Machine-learning estimates for real and hypothetical materials (not calculations).

orthorhombic In6O13Ra4 (F222, No. 22) | ML-r2SCAN meta-GGA | r2SCAN-BTE orientationally averaged lattice thermal conductivity at 300 K in the isotopically pure limit 1.47 W m-1 K-1
interface between Os (0001) and rutile-structured IrO2 (110) | ML-r²SCAN+rVV10 (remark: this method failed a lab check) | work of separation 2.78 J/m^2